Surrogate-model predictions

| formula | system | functional | remark | transition level above valence band (+2/+1) [eV] |
|---|---|---|---|---|
| gallium nitride | nearest-neighbor Co_i–Mn_Ga pair | ML-HSE06 | shallow levels aren't counted | 0.98 |